In place of calculations or measurements, all entries below give a machine-learned model's estimate of what the named method would yield. Some random noise has been added.

Note on a S–P defect pair (S_i–P_Ge) in diamond-cubic germanium: binding energy E_b (energy cost of separating the pair) for neutral defects with surrogate DFT-HSE06 is about 1.15 eV.
This section concerns one Al atom in an interstitial position trapped by a dopant-vacancy complex of composition N4V in diamond cubic Si (Fd-3m), whose capture energy (drop in energy on adding one neutral interstitial to the neutral cluster) in surrogate DFT-HSE06 is 1.28 eV.
Our surrogate DFT-r2SCAN estimate of the relaxed interfacial work of separation for the Cr (110)/ZrN (110) (rock salt type) junction incorporating S at a dose of 1.1e15 cm^-2 (remark: not checked against measurements) is 1.7 J/m2.
For the complex formed when the Ru interstitial joins the vacancy-dopant cluster MgV in diamond cubic Si (Fd-3m), surrogate DFT-HSE06 gives the trapping energy (energy released when the neutral cluster binds one more neutral interstitial) as about 3.0 eV.
